RbBe$_2$(ScO$_3$)F$_2$ in R$\bar{3}$c, neutral V$_{Be}$, Be-rich / ML-r2SCAN meta-GGA / change of net moment: 0.96 μB
C$_{38}$H$_{18}$O$_{12}$S$_2$ in P$\bar{1}$, neutral V$_{O}$, O-rich / ML-r2SCAN meta-GGA / change of net moment: 0.00 μB
Rh$_5$B$_2$P in I4/mcm, neutral V$_{P}$, P-rich / ML-r2SCAN meta-GGA / change of net moment: 0.00 μB
YCu$_4$P$_{12}$ in Im$\bar{3}$, neutral V$_{P}$, P-rich / ML-r2SCAN meta-GGA / change of net moment: -0.01 μB
Mo$_5$P$_3$Pd in P$\bar{3}$, neutral V$_{Mo}$, Mo-rich / ML-r2SCAN meta-GGA / change of net moment: 0.00 μB
TiSi$_3$O$_8$ in P3$_2$21, neutral V$_{O}$, O-rich / ML-r2SCAN meta-GGA / change of net moment: 0.00 μB
La4Al12CrC9N5 in R-3m, neutral La vacancy, La-rich / ML-r2SCAN meta-GGA / change of net moment: 0.05 μB
PdCu$_4$In in F$\bar{4}$3m, neutral V$_{Pd}$, Pd-rich / ML-r2SCAN meta-GGA / change of net moment: -0.01 μB
Ti$_2$Co$_{14}$RuPt$_3$ in Cmcm, neutral V$_{Pt}$, Pt-rich / ML-r2SCAN meta-GGA / change of net moment: 0.48 μB
LiTaSe$_3$ in Pnma, neutral V$_{Se}$, Se-rich / ML-r2SCAN meta-GGA / change of net moment: 0.01 μB
ScC7N8 in Cm, neutral N vacancy, N-rich / ML-r2SCAN meta-GGA / change of net moment: 0.89 μB
SnMo$_2$O$_8$ in P$\bar{3}$m1, neutral V$_{O}$, O-rich / ML-r2SCAN+rVV10 / change of net moment: 0.00 μB